A fitted model's guesses for known or invented materials

| crystal | symmetry | system | functional | remark | result |
|---|---|---|---|---|---|
| V3PbO6 | P1 | - | ML-r2SCAN | - | estimated band gap 0.18 eV |
| non-crystalline scandium hafnium oxide (Sc0.58Hf0.42O1.71) | - | - | ML-r²SCAN+rVV10 | a learned potential made the glass | formation energy -3.77 eV/atom |
| Au5Rh4Co14La | C2 | - | ML-r²SCAN, quasi-harmonic to first order | - | mean linear thermal expansion at 300 K by r2SCAN 12.5 10⁻⁶/K |
| BeHg3S4(331) | P-43m | - | ML-r2SCAN | - | surface energy 0.34 J/m2 |
| AlP1−xSbx (x = 0.125)–Si1−xGex (x = 0.625) heterointerface (substrate: Ge(110)) | - | - | ML-HSE06 with spin–orbit coupling | this method failed a lab check | electron barrier from the first layer into the second 0.16 eV |
| amorphous Ge17Se60As23 | - | - | ML-r²SCAN+D3 | a learned potential made the glass | formation energy -0.09 eV/atom |
| Ga4Y3Sb4(211) | I-43m | - | ML-r2SCAN | - | surface energy 0.67 J/m2 |
| L10 NbIr(100) with a tetragonal HgI2(001) overlayer | - | - | ML-r²SCAN+rVV10 | this method failed a lab check | work of separation 2.12 J/m² |
| β-(AlxIn1−x)2O3 (x = 0.75)–β-AlGaO3 heterointerface (substrate: β-AlIn0.25Ga0.75O3(−201)) | - | - | an ML model of a dielectric-dependent hybrid with spin–orbit coupling | this method failed a lab check | electron barrier from the first layer into the second -0.16 eV |
| MgS0.5625Se0.1875Te0.25–ZnSe heterointerface (substrate: GaAs(001)) | - | - | ML-HSE06 with spin–orbit coupling | this method failed a lab check | hole barrier from the first layer into the second -0.09 eV |
| Ag2P2TeO9 | P-1 | - | ML-r2SCAN | - | bulk modulus 49.6 GPa |
| Ta4Zr2C3As3 | C2/c | - | ML-r2SCAN | - | bulk modulus 209 GPa |
| Pt(001) on YF3(001) | - | - | ML-r²SCAN+rVV10 with HSE06 band edges | - | electron barrier 5.38 eV |
| cubic CdS(100) with a cubic SrPd2(100) overlayer, lattice match 2 | - | - | ML-r²SCAN+rVV10 | this method failed a lab check | work of separation 2.15 J/m² |
| NbLiO2 | R3m | F_{O}, in the growth that favours it most | ML-r²SCAN with HSE06 band edges | further charges may be stable | formation energy with Fermi level in mid gap 2.23 eV |
| NiSb2 contact on AlGaN2(0001) | - | - | ML-r²SCAN with HSE06 band edges | this method failed a lab check | electron barrier 1.60 eV |
| tetragonal AlGaAs2(112) [zincblende (110)]/rhombohedral KNdTe2(10-14) heterointerface | - | - | ML-r²SCAN+rVV10 with HSE06 band edges | 4f levels left out | valence offset (film less substrate) 0.01 eV |
| Sn2Pt2Mg | C2/m | - | ML-r2SCAN | - | estimated band gap 0.00 eV |
| YxBi1−xScO3 (x = 0.5)–KTaxNb1−xO3 (x = 0.5) heterointerface (substrate: La0.5Bi0.5ScO3(001)) | - | - | an ML model of a dielectric-dependent hybrid with spin–orbit coupling | this method failed a lab check | hole barrier from the first layer into the second 0.71 eV |
| BaSi2F8 | I422 | - | ML-r2SCAN | - | mean electron mass 1.06 m_e |
| RhMgFe2(113) | P4/mmm | - | ML-r2SCAN | - | adsorption energy of N by r2SCAN -1.03 eV |
| MoTi7N8 | Fm-3m | N vacancy (V_{N}) diffusion, path: the easiest | ML-r²SCAN on a learned potential's paths | - | migration barrier 3.37 eV |
| ZnNaAs | P1 | - | ML-r2SCAN | - | bulk modulus 44.8 GPa |
| V3SCl7 | Cm | - | ML-HSE06 | - | electronic permittivity 4.06 |
| Bi24RhSb7S48 | P1 | (010) surface | ML-r²SCAN+rVV10 | - | surface energy 0.39 J/m2 |
| LaxY1−xScO3 (x = 0.5)–BaHfxTi1−xO3 (x = 0.25) heterointerface (substrate: SrZr0.5Hf0.5O3(001)) | - | - | an ML model of a dielectric-dependent hybrid with spin–orbit coupling | this method failed a lab check | hole barrier from the first layer into the second -0.20 eV |
| GdB2 contact on CdS(10-10) | - | - | ML-r2SCAN | - | interface energy -0.82 J/m² |
| In2Al4Sr3As4P2 | P2_1/c | - | ML-r2SCAN | - | mean electron mass 0.46 m_e |
| Mg2Al3GaNi2Pt4 | P21/m | Al and Ni on each other's sites, charge: 0 | ML-r2SCAN | - | energy to exchange two nearby atoms 0.69 eV |
| RhO3H3(11-20) | P6_3/m | from the bulk band edges | ML-r2SCAN | - | ionization energy 5.12 eV |
| BiHgO2Br | C2/c | (010) surface | ML-r²SCAN+D4 | - | ionization energy 6.74 eV |
| non-crystalline silicon magnesium aluminum oxide (Si0.4Mg0.32Al0.28O1.54) | - | - | ML-r²SCAN+rVV10 | a learned potential made the glass | density 2.77 g/cm³ |